Estimated by a model fitted to DFT

formula & functional & work of interfacial separation [J m-2] \\
\hline
F-43m YNiSb(100) on P-3m1 PtS2(0001) & ML-r2SCAN+rVV10 & 1.27 \\
Pt2Te3(0001) covered by Li(110) & ML-r2SCAN+rVV10 & 1.5 \\